ML-r2SCAN gives ScPd₂Sn in Pnma, No. 62 an E_form of -0.83 eV atom⁻¹.
ML-PBEsol+U predicts that Pa₃Co₂SbF₂₄ in C2, No. 5 (remark: without LO-TO splitting) has a highest phonon wavenumber at q = 0 (without LO–TO splitting) of 666 cm⁻¹.
an ML model of a learned potential gives amorphous Si₀.₄₉Sc₀.₄₇Ti₀.₀₄O₁.₇₆₅ a mass density (ρ) of 2.93 g/cm3.
ML-r2SCAN predicts that In₁₀Ga₅Co₆Ir₉ in R3̄, No. 148 has a K0 of 153 GPa.
ML-r²SCAN+rVV10 with HSE06 band edges predicts that substitutional I on the Te site in molybdenum ditelluride (MoTe₂) in P6₃/mmc, No. 194 (in the growth that favours it most) (remark: further charges may be stable) has a defect formation energy E^f for a mid-gap Fermi level of 1.48 eV.
ML-r2SCAN predicts that the interface between crystalline Au₃Cu and a-Al₂O₃, with 2 interfacial O atoms per nm² (remark: a learned potential made the glass) has an unrelaxed W_sep of 1.54 J m⁻².
ML-r²SCAN+rVV10 gives Sr₂CoMnSi₂O₁₀ in P2₁/c, No. 14 an estimated bandgap of 0.41 eV.
ML-r2SCAN gives amorphous W₀.₄₇Ge₀.₄Hf₀.₁₃O₂.₄₇ (remark: a learned potential made the glass) a static dielectric constant of 8.3.